Predictions of a model fitted to DFT (not calculations).

[ML-r2SCAN+rVV10] BeSiSb2 (space group I-42d), calculated at 300 K: lattice contribution to thermal conductivity in the isotopically pure limit = 88 W/(m·K)
[ML-r2SCAN+rVV10] monolayer WSSe (S side down) on PdTe2: work per unit area to rigidly separate the interface = 0.28 J/m²